Learned estimates of DFT results for possibly hypothetical materials (not first-principles results).

With ML-r2SCAN, we obtain for hexagonal La<sub>3</sub>Ni<sub>2</sub>Au<sub>3</sub> intermetallic in P-62m a reflectance (450 nm) of 48.6 %.
With ML-r2SCAN, we obtain for Al5Mg4Ga in P4/mmm a reflectance (450 nm) of 87.3 %.
Calculations on tetragonal yttrium rhodium phosphide (Y<sub>2</sub>Rh<sub>5</sub>P<sub>2</sub>) in P4/mmm with ML-r2SCAN yield a reflectance (450 nm) of 53.0 %.
Calculations on tetragonal Mg<sub>8</sub>SiSn<sub>2</sub> in P4/mmm with ML-r2SCAN yield a reflectance (450 nm) of 70.4 %.
With ML-r2SCAN, we obtain for RhBiGa2 in P4/mmm a reflectance (450 nm) of 60.3 %.
Calculations on orthorhombic Ti<sub>4</sub>AgAl intermetallic in Cmmm with ML-r2SCAN yield a reflectance (450 nm) of 55.5 %.
With ML-r2SCAN, we obtain for tetragonal RhPt<sub>3</sub>Zn<sub>4</sub> intermetallic in P4/mmm a reflectance (450 nm) of 50.8 %.
Calculations on monoclinic silver tin antimonide (AgSn<sub>2</sub>Sb<sub>2</sub>) in C2/m with ML-r2SCAN+rVV10 yield a reflectance (450 nm) of 65.7 %.